Task: estimate the ML-r2SCAN result for LaRh2Ga9 (space group P6/mmm).
Answer: imaginary dielectric function ε<sub>2</sub> (interband only) at 2 eV 34.8

Q: What does ML-r2SCAN give for Ta<sub>16</sub>RhGe<sub>4</sub>C<sub>8</sub>S<sub>8</sub> (space group P6<sub>3</sub>/mmc, hexagonal)?
A: The net spin moment is 0.000 μ_B/atom.

Q: What does ML-r2SCAN give for NdInOTe (space group P4/nmm)?
A: The bulk modulus (K) is 43 GPa.

Task: estimate the ML-r²SCAN+rVV10 shifted to the HSE06 gap result for Sr6SbAs2P (space group P21/c).
Answer: static refractive index n(0) 2.71